Estimates for ideal, clean interfaces

With surrogate r2SCAN+rVV10, we obtain for Pnma YF3(010) on Fm-3m LiI(100) a W_sep of 0.38 J/m^2.
Calculations on I-4 BAsO4(100) covered by P63/m LaBr3(11-20) with surrogate r2SCAN+rVV10 yield a W_sep of 0.2 J/m^2.
With surrogate r2SCAN+rVV10, we obtain for I-42d CuInTe2(001) covered by Fd-3m SrPd2(100) (remark: this method failed a lab check: work of separation) a W_sep of 2.1 J/m^2.
Calculations on P4/mmm MnPt(110) covered by Cmcm NbB(010) with surrogate r2SCAN+rVV10 yield a W_sep of 4.07 J/m^2.
Calculations on Immm Nb3B4(101) on I4/mmm In(110) with surrogate r2SCAN+rVV10 yield a W_sep of 2.59 J/m^2.
Calculations on Immm CsO(010) on Fm-3m LiH(100) with surrogate r2SCAN+rVV10 yield a W_sep of 0.33 J/m^2.
With surrogate r2SCAN+rVV10, we obtain for TiC(001) with an Ag(111) overlayer (remark: this method has passed no lab check, and failed one on pairs that react) a W_sep of 1.64 J/m^2.
Calculations on Pm-3m Cu3Au(110) covered by Im-3m Li(110) with surrogate r2SCAN+rVV10 yield a W_sep of 2.46 J/m^2.
Calculations on Pm-3m MgAg(110) on P63/mmc Hf(10-10) with surrogate r2SCAN+rVV10 yield a W_sep of 2.5 J/m^2.
Calculations on La-terminated La2SiO5(010) with a Sn(100) overlayer with surrogate r2SCAN+rVV10 (remark: this method failed a lab check: a work of adhesion's change between two substrates) yield a W_sep of 0.71 J/m^2.
Calculations on Mo2B(101) with a RuAl(110) overlayer with surrogate r2SCAN+rVV10 (remark: this method has passed no lab check, and failed one on pairs that react) yield a W_sep of 4.62 J/m^2.
Calculations on Cmcm ZrSi2(010) covered by P6/mmm TaB2(0001) with surrogate r2SCAN+rVV10 yield a W_sep of 5.35 J/m^2.
Calculations on Sn-terminated CaSnO3(010) with a Li(110) overlayer with surrogate r2SCAN+rVV10 (remark: this method failed a lab check: a work of adhesion's change between two substrates) yield a W_sep of 3.14 J/m^2.
With surrogate r2SCAN+rVV10, we obtain for I4/mcm Ba3SiO5(001) covered by Ibam Ba2ZnBi2(010) a W_sep of 0.79 J/m^2.
Calculations on Pm-3m FeNi3(100) covered by P42/n Nb3Si(100) with surrogate r2SCAN+rVV10 yield a W_sep of 4.6 J/m^2.
With surrogate r2SCAN+rVV10, we obtain for Fd-3m LuIr2(110) on Pm-3m VTc(111) a W_sep of 5.41 J/m^2.
With surrogate r2SCAN+rVV10, we obtain for Fm-3m NaCl(100) covered by Fm-3m ThP(100) (remark: this method failed a lab check: work of separation) a W_sep of 0.28 J/m^2.
With surrogate r2SCAN+rVV10, we obtain for Pm-3m ScRh3(100) covered by P6/mmm NdGa2(10-11) a W_sep of 4.18 J/m^2.
With surrogate r2SCAN+rVV10, we obtain for I-42d AgInS2(110) covered by R-3m KYS2(0001) a W_sep of 0.3 J/m^2.
Calculations on corundum-structured Ga2O3(0001) with an Ir(001) overlayer with surrogate r2SCAN+rVV10 (remark: this method failed a lab check: a work of adhesion's change between two substrates) yield a W_sep of 1.39 J/m^2.
With surrogate r2SCAN+rVV10, we obtain for I4/m Ti5Se4(100) covered by I4/mcm Mo5Si3(101) a W_sep of 1.7 J/m^2.
Calculations on I41/amd BaCu2O2(100) covered by Fm-3m Ir(100) with surrogate r2SCAN+rVV10 (remark: this method failed a lab check: work of separation) yield a W_sep of 1.98 J/m^2.
Calculations on I4/mmm SrGa4(103) on P212121 BaGeO3(001) with surrogate r2SCAN+rVV10 (remark: this method failed a lab check: work of separation) yield a W_sep of 0.69 J/m^2.
Calculations on Pmmn Ag3Sn(100) covered by P6/mmm VB2(10-11) with surrogate r2SCAN+rVV10 yield a W_sep of 1.78 J/m^2.